Estimates for ideal, clean interfaces

* CuPN$_{2}$(100) [I-42d] on a LiC(101) [Immm] substrate: ML-predicted r²SCAN+rVV10 work of separation 1.33 J/m²
* ZrSi$_{2}$(021) [Cmcm] on a TiAl(001) [P4/mmm] substrate: ML-predicted r²SCAN+rVV10 work of separation 3.9 J/m²
* Pm-3m ZrRu(110) on Cmc21 Bi2SiO5(100): ML-predicted r²SCAN+rVV10 (remark: this method failed a lab check: work of separation) work of separation 3.6 J/m²
* MoP$_{2}$(010) [Cmc2$_{1}$] on a SiO$_{2}$(10-10) [P3$_{2}$21] substrate: ML-predicted r²SCAN+rVV10 (remark: this method failed a lab check: work of separation) work of separation 1.75 J/m²
* P6222 NbSi2(0001) on Fm-3m DyH2(111): ML-predicted r²SCAN+rVV10 work of separation 2.37 J/m²
* PtSn(10-10) [P6$_{3}$/mmc] on a GeO$_{2}$(101) [P4$_{2}$/mnm] substrate: ML-predicted r²SCAN+rVV10 (remark: this method failed a lab check: work of separation) work of separation 0.86 J/m²
* Fm-3m RbF(100) on Cmcm MgTi2O5(110): ML-predicted r²SCAN+rVV10 work of separation 0.6 J/m²
* V$_{3}$Sb(100) [Pm-3n] on a NbGe$_{2}$(10-10) [P6$_{2}$22] substrate: ML-predicted r²SCAN+rVV10 work of separation 3.64 J/m²
* NiF$_{2}$(100) [P4$_{2}$/mnm] on a LiNbO$_{3}$(11-20) [R3c] substrate: ML-predicted r²SCAN+rVV10 work of separation 1.99 J/m²
* R-3 Pd20Te7(11-20) on I41md TaAs(103): ML-predicted r²SCAN+rVV10 work of separation 1.97 J/m²
* I41/amd MoB(001) on P63/mmc Co(10-11): ML-predicted r²SCAN+rVV10 work of separation 5.36 J/m²
* NdCuS$_{2}$(001) [P2$_{1}$/c] on a Bi$_{2}$GeTe$_{4}$(0001) [R-3m] substrate: ML-predicted r²SCAN+rVV10 work of separation 0.3 J/m²